Machine-learning estimates, not calculations

1. germanium oxide (GeO2) (space group P3121), H diffusing interstitially, α-quartz, q = -1: surrogate DFT (r2SCAN) migration barrier 0.6 eV
2. boron arsenide (BAs) (space group F-43m), Se diffusing interstitially, zinc-blende, q = 0: surrogate hybrid DFT (HSE06) migration barrier 1.67 eV
3. GaN (space group P63mc), Pd migration by the interstitial mechanism, wurtzite, charge +1: estimated DFT (r2SCAN) migration barrier 0.63 eV
4. hafnium dioxide (HfO2) (space group Pca21), Cr diffusing interstitially, polar orthorhombic, q = +6: ML-predicted DFT (r2SCAN) migration barrier 2.4 eV
5. tantalum monocarbide (TaC) (space group Fm-3m), migration of the Pd_C–V_C pair, rock-salt: ML-predicted DFT (r2SCAN) migration barrier 4.06 eV
6. LaAlO3 (space group R-3c), Fe migration by the interstitial mechanism, rhombohedral, charge +3: surrogate hybrid DFT (HSE06) migration barrier 1.56 eV
7. IGZO (InGaZnO4) (space group P2/m), Te diffusing interstitially, ordered crystalline, q = 0: estimated DFT (r2SCAN) migration barrier 0.64 eV
8. zirconium mononitride (ZrN) (space group Fm-3m), migration of the P_Zr–V_Zr pair, rock-salt: ML-predicted DFT (r2SCAN) migration barrier 4.13 eV
9. MoS2 (space group P63/mmc), Bi migration by the interstitial mechanism, bulk 2H, charge -1: estimated DFT (r2SCAN) migration barrier 1.27 eV
10. ZnSe (space group F-43m), Mn migration by the vacancy mechanism, zinc-blende, on Zn's site, paired with a vacancy of Zn, charge -1: estimated hybrid DFT (HSE06) migration barrier 1.43 eV
11. aluminum nitride (AlN), migration of the I_N–V_N pair, q = +3: ML-predicted DFT (r2SCAN) migration barrier 4.53 eV
12. aluminium oxide (Al2O3) (space group R-3c), migration of the Zn_Al–V_Al pair, corundum, q = -3: ML-DFT (r2SCAN) migration barrier 2.41 eV
13. tungsten disulphide (WS2) (space group P63/mmc), In diffusing interstitially, bulk 2H, q = +1: ML-estimated DFT (r2SCAN) migration barrier 1.43 eV
14. zinc(II) oxide (ZnO), Ti diffusing interstitially, q = +1: ML-DFT (r2SCAN) migration barrier 0.98 eV
15. Mo (space group Im-3m), Lu migration by the vacancy mechanism, bcc, on Mo's site, paired with a vacancy of Mo: surrogate DFT (r2SCAN) migration barrier 1.66 eV
16. C (space group Fd-3m), Ag migration by the interstitial mechanism, diamond-cubic, charge -1: surrogate DFT (r2SCAN) migration barrier 2.37 eV
17. indium(III) phosphide (InP), Cr diffusing interstitially, q = +3: ML-DFT (r2SCAN) migration barrier 1.48 eV
18. zinc telluride (ZnTe), Ge diffusing interstitially, q = 0: ML-estimated hybrid DFT (HSE06) migration barrier 0.54 eV
19. yttrium trifluoride (YF3) (space group Pnma), Re diffusing interstitially, orthorhombic, q = 0: ML-predicted DFT (r2SCAN) migration barrier 1.16 eV
20. silicon carbide (SiC) (space group F-43m), Hf diffusing interstitially, 3C, q = +2: ML-estimated hybrid DFT (HSE06) migration barrier 2.07 eV
21. cadmium telluride (CdTe), Sn diffusing interstitially, q = +4: ML-predicted DFT (r2SCAN) migration barrier 1.3 eV
22. Ag (space group Fm-3m), Se migration by the vacancy mechanism, fcc, on Ag's site, paired with a vacancy of Ag: estimated DFT (r2SCAN) migration barrier 0.59 eV
23. zirconium oxide (ZrO2) (space group P42/nmc), He diffusing interstitially, tetragonal, q = 0: ML-predicted hybrid DFT (HSE06) migration barrier 1.23 eV
24. Cu2O (space group Pn-3m), As migration by the interstitial mechanism, cuprite, charge +5: estimated DFT (r2SCAN) migration barrier 1.26 eV